Estimates from a network trained on simulations for real and hypothetical materials.

We ran ML-r²SCAN+rVV10 on a-Sn-Ge-O (cation ratio Sn:Ge = 82:18) (remark: a learned potential made the glass) and found that its energy of formation ΔEf is -1.71 eV per atom.